A fitted model's guesses for materials that may not exist.

formula, symmetry, case, functional, remark, result
cubic Zn4CuS4F(100) slab, No. 198, from the bulk band edges, ML-HSE06, -, ionization energy 6.2 eV
trigonal WAlLaO6, No. 163, O(i) center, ML-DD-RSH-CAM, further charges may be stable, transition level above valence band (0/-1) 3.8 eV
AlPSe4, P222, -, ML-r²SCAN and r²SCAN+rVV10, -, electronic permittivity 4.8
V3BO6, Pnma, -, ML-r²SCAN+U, -, hole mass 7 m_e